Surrogate-model predictions

Q: What does ML-predicted HSE06 give for a complex of an I_C substitution and a missing Si atom in 3C-SiC?
A: The binding energy for E_F pinned at mid-gap is 4.77 eV.

Task: estimate the ML-predicted HSE06 result for a single La atom replacing Hf directly beside the O interstitial in ferroelectric orthorhombic HfO2.
Answer: Fermi-level-dependent binding energy at the host's own trapped hole's level 0.51 eV

Task: estimate the estimated HSE06 result for F at a site normally held by O with a single Zn atom replacing Mg as its nearest neighbour in MgO [Fm-3m].
Answer: binding energy with pair and constituents neutral 1.17 eV

Q: What does ML-estimated HSE06 give for the 1NN complex of one Mn atom in an interstitial position with a single Zn atom replacing Al in wurtzite AlN [P63mc]?
A: The binding energy associated with Zn_Al(-1) + Mn_i(+1) → Zn_Al–Mn_i(0) is 1.07 eV.

Task: estimate the ML-HSE06 result for Ti at a site normally held by Zr and one K atom in place of a host Zr atom on neighbouring sites in monoclinic ZrO2.
Answer: complex binding energy with E_F at mid-gap 0.73 eV

Q: What does estimated HSE06 hybrid DFT give for the complex formed by an interstitial Be atom and an interstitial vanadium atom in θ-aluminium oxide [C2/m, monoclinic]?
A: The pairing energy for neutral defects (isolated defects minus complex) is 0.87 eV.

Q: What does ML-HSE06 give for the Ge_In substitutional defect paired with the Se_O substitutional defect at nearest-neighbour distance in bixbyite In2O3?
A: The energy lowering upon pairing, Ge_In(+1) + Se_O(0) → Ge_In–Se_O(+1) is 0.41 eV.

Q: What does ML-estimated HSE06 give for Sb substituting for Zr immediately neighbouring the Zn_Hf substitutional defect in HfZrO4 [Pc] (an ordered alloy)?
A: The energy released by the reaction Sb_Zr(-2) + Zn_Hf(-2) → Sb_Zr–Zn_Hf(-4) is -0.19 eV.

Task: estimate the ML-predicted HSE06 result for the Si-on-Ga substitution with the F interstitial as its nearest neighbour in β-Ga2O3.
Answer: binding energy (positive if they attract) (Si_Ga(+1) + F_i(0) → Si_Ga–F_i(+1)) -0.04 eV

Q: What does ML-predicted HSE06 give for O in place of one Si atom next to interstitial Li in α-quartz SiO2 [P3221] (remark: shallow levels aren't counted)?
A: The ε(+2/+1) − E_V is 0.73 eV.

Task: estimate the ML-estimated r2SCAN result for Re in interstitial configuration in the +2 charge state in hexagonal La2O3.
Answer: diffusion barrier 1.78 eV

Task: estimate the ML-predicted HSE06 result for the nearest-neighbour pair of an interstitial Ga atom and an interstitial Be atom in wurtzite GaN (remark: shallow levels aren't counted).
Answer: +2/+1 ionization level above the VBM 2.59 eV

Task: estimate the ML-estimated HSE06 result for Na at a Zn site next to substitutional Ti on the Ga sublattice in InGaZnO4 [P2/m] (an ordered alloy).
Answer: binding energy (positive if they attract) (Na_Zn(0) + Ti_Ga(+1) → Na_Zn–Ti_Ga(+1)) 0.17 eV

Q: What does ML-HSE06 give for Hf substituting for Ga directly beside Zn occupying one Ga site in zinc-blende GaAs?
A: The complex binding energy for total charge 0 is 0.32 eV.

Task: estimate the ML-predicted HSE06 result for a complex of Al in place of one Ti atom and a Cu_Ti substitution in anatase TiO2 [I41/amd].
Answer: defect-pair binding energy for Al_Ti(-1) + Cu_Ti(-3) → Al_Ti–Cu_Ti(-4) -0.08 eV

Q: What does surrogate HSE06 give for a complex of C substituting for N and Ge on the B site in cubic BN?
A: The binding energy (positive if they attract) (C_N(0) + Ge_B(+1) → C_N–Ge_B(+1)) is 0.59 eV.